# Output of a DFT surrogate for real and hypothetical materials

1. Na7AgPd4Te8 (P21/m), (100) surface: ML-r²SCAN surface energy γ 0.28 J/m²
2. cubic Nb3Bi(210) slab (Pm-3n): ML-r²SCAN surface energy γ 1.92 J/m²
3. orthorhombic HfPdAu(001) slab (Pnma): ML-r²SCAN surface energy γ 1.77 J/m²
4. NdCuS2 (P21/c), (011) surface: ML-r²SCAN surface energy γ 0.59 J/m²